Estimates, from a fitted model

ML-estimated bandgap [eV]:
SrSnN2 1.83
Al2In5As3P4 1.65
Sr₂CdMo₀.₇₅S₀.₂₅O₆ 2.92
Ba₀.₆Sr₀.₄Na₂SnS₄ 3.01
Zn₀.₀₂Hg₀.₉₈P₂ 1.31
NaAgP₂O₆ 4.44
Mg0.95Ca0.05Ga4NiO8 4.04
Nd₃Lu₃Tl₄O₁₅ 2.59